orthorhombic Sb2S3(100) on top of tetragonal Ba3SiO5(001) was studied in ML-r²SCAN+rVV10 (remark: this method failed a lab check), where its work of separation equals 0.8 J/m². Tb6GaFe14Ni4 (space group Immm) was studied in ML-DFT-r2SCAN, where its shear modulus equals 51 GPa. bcc Li(100) on top of monoclinic HfZrO4(001) [ferroelectric hafnia (100)] was studied in ML-r²SCAN+rVV10 (remark: this method failed a lab check), where its work of separation equals 1.5 J/m². Within ML-DFT-r2SCAN, the SrY3Os4Si12 (213) surface (space group Imm2) is found to have a surface energy of 1.5 J/m². Within ML-r²SCAN+U, Sn2CaTaO(PO4)2 (space group Pnma) is found to have an energy of formation of -2.5 eV per atom. Within ML-r²SCAN+rVV10 with HSE06 band edges, cubic TiW(111) [bcc (111)] deposited on cubic BP(110) (remark: this method failed a lab check) is found to have an electron barrier of 1.1 eV. the junction between β-Al0.5In0.5GaO3 and β-(Al0.375Ga0.625)2O3 (substrate: β-Al1.5Ga0.5O3(−201)) was studied in an ML model of a dielectric-dependent hybrid + spin-orbit coupling (remark: this method failed a lab check), where its electron barrier from the first layer into the second equals 0.7 eV. Within ML-DFT-r2SCAN, a neutral vacant Zn site in ZnCuAl2 (space group Cmcm) (in the zinc-rich limit) is found to have a defect formation energy of 0.3 eV. the Ir2VGa (101) surface (space group I4/mmm) was studied in ML-DFT-r2SCAN, where its surface energy equals 2.4 J/m². Within an ML model of the study of a defect (r²SCAN, against HSE06's band edges), a P-on-Si substitution in BeZnSi2As4 (space group I-4) (remark: further charges may be stable) is found to have a defect's formation energy in mid-gap, under the growth that favours it of 1.1 eV. WTi in contact with a-ZrO2, with 2 O/nm² at the interface was studied in ML-DFT-r2SCAN (remark: a learned potential made the glass; this method failed a lab check), where its effective work function equals 3.8 eV. Within ML-r²SCAN+rVV10 with HSE06 band edges, the Ni(111)/TeO2(100) interface is found to have an electron barrier of 2.0 eV. Ga4GeSb2S (space group I-42m) was studied in ML-DFT-r2SCAN, where its static permittivity equals 18. Within ML-DFT-r2SCAN, the LuB2/BeTe(001) interface is found to have an interface energy of 0.7 J/m². Within ML-DFT-r2SCAN, Li2CoB2 (space group P4/mbm) is found to have an energy of formation of 0.0 eV per atom. Within ML-r²SCAN+rVV10, CsSr2F5 (space group Immm) is found to have an energy of formation of -3.8 eV per atom.